Approximate values from a learned model for possibly hypothetical materials (not simulated directly).

ML-GW (G0W0@r2SCAN) gives Cs<sub>2</sub>LuLaSi<sub>2</sub>S<sub>8</sub> in P2<sub>1</sub> a predicted E<sub>gap</sub> of 4.76 eV. ML-r2SCAN meta-GGA gives amorphous As85Y11Al4 oxynitride with 40% N (remark: a learned potential made the glass) a form. energy of -1.41 eV per atom. ML-HSE06 hybrid DFT gives Sc<sub>4</sub>MoAl<sub>5</sub> in Immm a predicted E<sub>gap</sub> of 0.00 eV. ML-r2SCAN+rVV10 gives amorphous Zn22P9Te69 (remark: a learned potential made the glass) an E of 23.8 GPa.